Er4PtSe3 [Cmmm]
functional: ML-r2SCAN+rVV10
Debye characteristic temperature: 244 K

Sc5Ni4Zn intermetallic [#123]
functional: ML-r2SCAN meta-GGA
Debye characteristic temperature: 388 K

Lu8As3PSe4 [#166]
functional: ML-r2SCAN+rVV10
Debye characteristic temperature: 297 K

Al4Ga2Au9 intermetallic [#8]
functional: ML-r2SCAN meta-GGA
Debye characteristic temperature: 192 K

CaScIn3Pd2 intermetallic [#35]
functional: ML-r2SCAN meta-GGA
Debye characteristic temperature: 255 K

Ba2CuP [P63/mmc]
functional: ML-r2SCAN+rVV10
Debye characteristic temperature: 138 K

In7AlP8 (indium aluminum phosphide) [#216]
functional: ML-r2SCAN+rVV10
Debye characteristic temperature: 320 K

La2AgIrO6 [R-3]
functional: ML-r2SCAN meta-GGA
Debye characteristic temperature: 271 K

Na10Si3Hg3Os2O22 [#82]
functional: ML-r2SCAN meta-GGA
Debye characteristic temperature: 292 K

LuNb6Rh6 intermetallic [#191]
functional: ML-r2SCAN meta-GGA
Debye characteristic temperature: 346 K

Y3Ru2Sn [P4/mmm]
functional: ML-r2SCAN meta-GGA
Debye characteristic temperature: 284 K

calcium heptafluorotantalate [#11]
functional: ML-r2SCAN meta-GGA
Debye characteristic temperature: 338 K

La5Sc5Sn6 intermetallic [#38]
functional: ML-r2SCAN meta-GGA
Debye characteristic temperature: 279 K

La2LuZr2Zn5Cu4 [#44]
functional: ML-r2SCAN meta-GGA
Debye characteristic temperature: 250 K

Ba3Al2SnGe (barium aluminum tin germanide) [#44]
functional: ML-r2SCAN meta-GGA
Debye characteristic temperature: 225 K

IrNiCu intermetallic [#44]
functional: ML-r2SCAN meta-GGA
Debye characteristic temperature: 383 K

LiSrBiMoO6 [Fmm2]
functional: ML-r2SCAN meta-GGA
Debye characteristic temperature: 308 K

BeAs2O6 [#12]
functional: ML-r2SCAN meta-GGA
Debye characteristic temperature: 669 K

Sr3Cu3O5 (strontium copper oxide) [#49]
functional: ML-r2SCAN+rVV10
Debye characteristic temperature: 399 K

SrZnSi2 (strontium zinc silicide) [#63]
functional: ML-r2SCAN meta-GGA
Debye characteristic temperature: 378 K

TbZr8Sc7P8 (terbium zirconium scandium phosphide) [#115]
functional: ML-r2SCAN meta-GGA
Debye characteristic temperature: 448 K

Nb3V2Ge3 (niobium vanadium germanide) [#193]
functional: ML-r2SCAN meta-GGA
Debye characteristic temperature: 445 K

La3Y3TiNbP8 [#5]
functional: ML-r2SCAN meta-GGA
Debye characteristic temperature: 395 K

Sr2Au3Zn2 intermetallic [#63]
functional: ML-r2SCAN meta-GGA
Debye characteristic temperature: 168 K

YRh3N (yttrium rhodium nitride) [#221]
functional: ML-r2SCAN meta-GGA
Debye characteristic temperature: 392 K

Hf5Ti5In8SiGe [#25]
functional: ML-r2SCAN meta-GGA
Debye characteristic temperature: 312 K

Sr2Ir2Zn intermetallic [#71]
functional: ML-r2SCAN meta-GGA
Debye characteristic temperature: 228 K

Ca6V2SiTe11As4 [#162]
functional: ML-r2SCAN+rVV10
Debye characteristic temperature: 221 K

Au4YSe4 (gold yttrium selenide) [#121]
functional: ML-r2SCAN meta-GGA
Debye characteristic temperature: 140 K

Dy3PbB (dysprosium lead boride) [#221]
functional: ML-r2SCAN meta-GGA
Debye characteristic temperature: 275 K

Mn7Fe2Cu7P8 [P-1]
functional: ML-r2SCAN meta-GGA
Debye characteristic temperature: 433 K

C9H14ZnI3O3S [P-1]
functional: ML-r2SCAN+rVV10
Debye characteristic temperature: 196 K